- Pt2CdSiSe2S2 in C2, evaluated at temperature T = 300 K: ML-r2SCAN median free path ℓ of the phonons that carry heat 73 nm
- ScNaTe2O8 in I-4, evaluated at temperature T = 300 K: ML-r2SCAN median free path ℓ of the phonons that carry heat 7 nm
- MnSbS2Cl in C2/m, evaluated at temperature T = 300 K: ML-r²SCAN+rVV10 median free path ℓ of the phonons that carry heat 15 nm
- Mg3Cd2Te6Se4 in Cmce, evaluated at temperature T = 300 K: ML-r²SCAN+rVV10 median free path ℓ of the phonons that carry heat 19 nm